Estimated by a model fitted to DFT

rhombohedral B13C2(0001)/cubic HoHg(100) junction | estimated r²SCAN+rVV10 | W_sep 3.8 J m-2
I41/amd YPO4(100) on I41/a ZrGeO4(112) | estimated r²SCAN+rVV10 | W_sep 2.02 J m-2
cubic NdMg2(111)/cubic ErMg(111) junction | estimated r²SCAN+rVV10 | W_sep 2.01 J m-2
tetragonal CaMoO4(001)/tetragonal K2PdCl4(001) junction | estimated r²SCAN+rVV10 | W_sep 0.23 J m-2
tetragonal Mn2Au(110)/tetragonal Co2B(211) junction | estimated r²SCAN+rVV10 | W_sep 3.36 J m-2
rhombohedral MgCN2(01-12)/cubic BaSe(100) junction | estimated r²SCAN+rVV10 | W_sep 0.37 J m-2
orthorhombic ZrSi(001)/tetragonal ZrH2(101) junction | estimated r²SCAN+rVV10 | W_sep 2.11 J m-2
cubic MgAg(100)/rhombohedral RbPrSe2(10-11) junction | estimated r²SCAN+rVV10 (remark: this method failed a lab check: work of separation) | W_sep 0.51 J m-2
Fm-3m TaC(100) on P-6m2 TaN(10-10) | estimated r²SCAN+rVV10 | W_sep 1.47 J m-2
orthorhombic RuAl2(101)/orthorhombic SrSi6N8(010) junction | estimated r²SCAN+rVV10 | W_sep 2.39 J m-2
CoAl(110) on VB(101) (CrB structure) | estimated r²SCAN+rVV10 (remark: this method has passed no lab check, and failed one on pairs that react) | W_sep 3.89 J m-2
P-3m1 TiTe2(0001) on F-43m BP(111)A | estimated r²SCAN+rVV10 (remark: this method failed a lab check: work of separation) | W_sep 0.6 J m-2
Pm-3m LaPd3(110) on Fm-3m AgBr(100) | estimated r²SCAN+rVV10 (remark: this method failed a lab check: work of separation) | W_sep 1.68 J m-2
cubic ZrW2(110)/orthorhombic LaRhO3(100) junction | estimated r²SCAN+rVV10 (remark: this method failed a lab check: work of separation) | W_sep 4.94 J m-2
cubic Cu(100)/tetragonal ZnSnSb2(110) junction | estimated r²SCAN+rVV10 (remark: this method failed a lab check: work of separation) | W_sep 1.81 J m-2
cubic CaO(100)/monoclinic YTaO4(11-1) junction | estimated r²SCAN+rVV10 | W_sep 1.14 J m-2
orthorhombic ZrGe2(010)/cubic DyH2(111) junction | estimated r²SCAN+rVV10 | W_sep 2.27 J m-2
cubic ZnAl2O4(100)/cubic HgF2(100) junction | estimated r²SCAN+rVV10 | W_sep 3.44 J m-2
cubic TbTe(100)/tetragonal ZnGa2Te4(100) junction | estimated r²SCAN+rVV10 (remark: this method failed a lab check: work of separation) | W_sep 0.67 J m-2
monoclinic Pd7Se2(100)/cubic YMg(110) junction | estimated r²SCAN+rVV10 | W_sep 3.55 J m-2
F-43m NiMnSb(110) on Fm-3m Cu(100) | estimated r²SCAN+rVV10 | W_sep 2.45 J m-2
P63/mmc Sm(0001) on I-42d ZnSiAs2(101) | estimated r²SCAN+rVV10 (remark: this method failed a lab check: work of separation) | W_sep 1.87 J m-2
cubic LaNi2(100)/W(100) [Im-3m] junction | estimated r²SCAN+rVV10 | W_sep 4.01 J m-2
cubic SmRh(111)/cubic PdAs2(111) junction | estimated r²SCAN+rVV10 | W_sep 3.3 J m-2
Pnma TcP3(100) on 4H SiC(0001)B | estimated r²SCAN+rVV10 | W_sep 3.63 J m-2
cubic YB6(111)/cubic Na(100) junction | estimated r²SCAN+rVV10 | W_sep 0.78 J m-2
cubic CoO(100)/trigonal HfSe2(0001) junction | estimated r²SCAN+rVV10 | W_sep 0.67 J m-2
Mg(0001) on HfO2(101) (tetragonal zirconia structure) | estimated r²SCAN+rVV10 (remark: this method failed a lab check: a work of adhesion's change between two substrates) | W_sep 0.64 J m-2
tetragonal Pd4Se(001)/cubic LaN(100) junction | estimated r²SCAN+rVV10 (remark: this method failed a lab check: work of separation) | W_sep 2.89 J m-2
SnSe(100) [Pnma]/hexagonal Sc2O2S(0001) junction | estimated r²SCAN+rVV10 | W_sep 0.39 J m-2
cubic BeTe(111)B/trigonal SrMg2Bi2(0001) junction | estimated r²SCAN+rVV10 | W_sep 0.84 J m-2
cubic TiRe(100)/tetragonal PtS(001) junction | estimated r²SCAN+rVV10 (remark: this method failed a lab check: work of separation) | W_sep 4.11 J m-2